Machine-learning estimates, not calculations

YOF (R-3m), N migration by the interstitial mechanism, rhombohedral, charge -1
functional: estimated DFT-HSE06
migration barrier: 1.63 eV

zincblende GaP (No. 216), complex formed by a Cu-on-Ga substitution and a C-on-Ga substitution
functional: surrogate DFT-HSE06
binding energy (positive if they attract) (Fermi level at the conduction band's bottom): -0.22 eV

bixbyite In2O3, complex formed by vanadium in an interstitial position and a Fe-on-In substitution
functional: ML-predicted DFT-HSE06
binding energy (positive if they attract) (between neutral defects): 1.26 eV

zinc-blende GaAs (F-43m), Te on As's site next to interstitial Ni
functional: ML-predicted DFT-HSE06
binding energy (positive if they attract) (Fermi level at mid-gap): 0.05 eV

SnO (No. 129), Br–vacancy pair moving on the O sublattice, tetragonal, q=+1
functional: ML-estimated DFT-r2SCAN
migration barrier: 2.01 eV

zincblende Si0.5Ge0.5 (No. 216), complex formed by a Ru-on-Si substitution and a Ga-on-Si substitution, ordered alloy structure
functional: surrogate DFT-HSE06
binding energy (positive if they attract) (Ga_Si(-1) + Ru_Si(+2) → Ga_Si–Ru_Si(+1)): 0.54 eV

rutile SnO2, complex formed by a Nb-on-Sn substitution and a Ca-on-Sn substitution
functional: ML-DFT-HSE06
remark: shallow levels aren't counted
transition level above valence band (0/-1): 0.85 eV

CuAu-I ordered In0.5Ga0.5As (No. 115), complex formed by a missing Ga atom and a Nb-on-Ga substitution, ordered alloy structure
functional: ML-DFT-HSE06
remark: shallow levels aren't counted
transition level below conduction band (0/-1): 0.23 eV

InGaZnO4 (P2/m), vacancy of Ga next to a vacancy of Zn, an ordered alloy
functional: surrogate DFT-HSE06
remark: shallow levels aren't counted
transition level above valence band (-1/-2): 1.55 eV

SiC (No. 186), As–vacancy pair moving on the Si sublattice, 4H, q=+2
functional: estimated DFT-HSE06
migration barrier: 5.95 eV

monoclinic Ga2O3, complex formed by Co in an interstitial position and a F-on-O substitution
functional: surrogate DFT-HSE06
binding energy (positive if they attract) (F_O(+1) + Co_i(+2) → F_O–Co_i(+3)): -0.87 eV

2H-MoS2 (P63/mmc), Cl on S's site next to interstitial F
functional: ML-DFT-HSE06
binding energy (positive if they attract) (Fermi level at mid-gap): 0.73 eV

NiSi2 (No. 225), Ag–vacancy pair moving on the Ni sublattice, fluorite-type
functional: surrogate DFT-r2SCAN
migration barrier: 3.71 eV

BeO (No. 186), N_i diffusion, wurtzite, q=+3
functional: ML-DFT-r2SCAN
migration barrier: 2.14 eV

2H-WSe2 (No. 194), complex formed by N in an interstitial position and a Hf-on-W substitution
functional: ML-predicted DFT-HSE06
binding energy (positive if they attract) (Fermi level at mid-gap): 1.39 eV

HfO2 (P21/c), Ti migration by the interstitial mechanism, monoclinic, charge 0
functional: surrogate DFT-r2SCAN
migration barrier: 2.61 eV